Machine-learning estimates, not calculations

* hexagonal CdSe (10-10) with a β-ThCl4 (100) overlayer: ML-r2SCAN+rVV10 ideal work of separation 0.18 J/m2
* P63/mmc Ti3Al(0001) on Fm-3m NdS(100): ML-r2SCAN+rVV10 ideal work of separation 2.02 J/m2
* tetragonal BaMoO4 (001) with a hexagonal Zr (0001) overlayer: ML-r2SCAN+rVV10 (remark: this method failed a lab check: work of separation) ideal work of separation 2.49 J/m2
* P6222 CrSi2(10-10) on F-43m AlSb(110): ML-r2SCAN+rVV10 ideal work of separation 1.99 J/m2
* hexagonal YB2 (10-11) with a CaCu5-type ThIr5 (11-21) overlayer: ML-r2SCAN+rVV10 ideal work of separation 4.25 J/m2
* Cmcm ZrSi(111) on Pnnm PtO2(010): ML-r2SCAN+rVV10 (remark: this method failed a lab check: work of separation) ideal work of separation 4.09 J/m2
* Ca-terminated CaSnO3 (010) with a CoAl (110) overlayer: ML-r2SCAN+rVV10 (remark: this method failed a lab check: a work of adhesion's change between two substrates) ideal work of separation 1.15 J/m2
* orthorhombic Pd2B (101) with a hexagonal Sc5Si3 (10-10) overlayer: ML-r2SCAN+rVV10 ideal work of separation 3.6 J/m2
* cubic BP (110) with a tetragonal MgF2 (110) overlayer: ML-r2SCAN+rVV10 ideal work of separation 0.33 J/m2
* In(101) on GaPO4(01−12) (berlinite structure): ML-r2SCAN+rVV10 (remark: this method failed a lab check: a work of adhesion's change between two substrates) ideal work of separation 0.31 J/m2
* rhombohedral Sr2NI (0001) with a hexagonal NiSb (0001) overlayer: ML-r2SCAN+rVV10 (remark: this method failed a lab check: work of separation) ideal work of separation 0.64 J/m2
* SrMoO4 (112) with a Ru (0001) overlayer: ML-r2SCAN+rVV10 (remark: this method failed a lab check: a work of adhesion's change between two substrates) ideal work of separation 1.02 J/m2
* corundum-structured In2O3 (0001) with a Ba (110) overlayer: ML-r2SCAN+rVV10 (remark: this method failed a lab check: a work of adhesion's change between two substrates) ideal work of separation 2.46 J/m2
* P63/mmc Co(10-10) on I41md NbAs(103): ML-r2SCAN+rVV10 ideal work of separation 2.74 J/m2
* A15 Nb3Te (111) with a cubic LaMg2 (111) overlayer: ML-r2SCAN+rVV10 ideal work of separation 2.4 J/m2
* MgWO4 (010) with a Pb (001) overlayer: ML-r2SCAN+rVV10 (remark: this method failed a lab check: a work of adhesion's change between two substrates) ideal work of separation 0.34 J/m2
* P6/mmm YCu5(0001) on P4/nmm NaMgAs(001): ML-r2SCAN+rVV10 (remark: this method failed a lab check: work of separation) ideal work of separation 0.93 J/m2
* face-centered cubic Al (111) with a tetragonal Mo3B2 (110) overlayer: ML-r2SCAN+rVV10 ideal work of separation 3.97 J/m2
* face-centered cubic Au (110) with a cubic LuRh2 (110) overlayer: ML-r2SCAN+rVV10 ideal work of separation 3.62 J/m2
* K-terminated KMgF3 (001) with a Zr (0001) overlayer: ML-r2SCAN+rVV10 (remark: this method failed a lab check: a work of adhesion's change between two substrates) ideal work of separation 0.64 J/m2
* Na(110) on Pd2Si(0001) (Fe2P structure): ML-r2SCAN+rVV10 (remark: this method has passed no lab check, and failed one on pairs that react) ideal work of separation 1.49 J/m2
* cubic TiRu (111) with a tetragonal VNi3 (112) overlayer: ML-r2SCAN+rVV10 ideal work of separation 4.51 J/m2
* hexagonal close-packed Os (0001) with a cubic V3Sb (110) overlayer: ML-r2SCAN+rVV10 ideal work of separation 5.86 J/m2
* orthorhombic YF3 (010) with a tetragonal ZnGeP2 (110) overlayer: ML-r2SCAN+rVV10 ideal work of separation 0.28 J/m2